Machine-learning estimates, not calculations

The Mg_Si-Si_C complex in 4H-SiC was studied in surrogate HSE06, where its binding energy (attraction positive) for Mg_Si(+1) + Si_C(+1) + h⁺ → Mg_Si–Si_C(+3) equals 2.82 eV.